Formula	Space group	Method	Binding energy of the hole polaron [meV]
BaCdTe2O7	Ama2	ML-r2SCAN meta-GGA	246
CaCeO3	R-3	ML-r2SCAN meta-GGA	304
orthorhombic BaNaSrLiN$_{2}$	Pnma, No. 62	ML-r2SCAN meta-GGA	137
triclinic Al$_{6}$In$_{2}$SbAs$_{7}$	P1, No. 1	ML-r2SCAN meta-GGA	11.4
orthorhombic CaY$_{2}$HfSe$_{6}$	Pmn2$_{1}$, No. 31	ML-r2SCAN meta-GGA	43
triclinic LaZn$_{2}$SiP$_{7}$	P1, No. 1	ML-r2SCAN meta-GGA	13.5
monoclinic antimony(V) oxide	C2/c, No. 15	ML-r2SCAN meta-GGA	318
ZnGa2Se2S2	R-3m	ML-r²SCAN+rVV10 and r²SCAN	58
cubic cesium hexabromopalladate	Fm$\bar{3}$m, No. 225	ML-r²SCAN+rVV10 and r²SCAN	35
orthorhombic Ba$_{2}$ScGaS$_{5}$	Cmc2$_{1}$, No. 36	ML-r²SCAN+rVV10 and r²SCAN	87
monoclinic Ca$_{3}$Sr$_{2}$Si$_{2}$N$_{6}$	C2/c, No. 15	ML-r2SCAN meta-GGA	182
orthorhombic Cs$_{2}$Cd$_{3}$Te$_{4}$	Pnma, No. 62	ML-r²SCAN+rVV10 and r²SCAN	34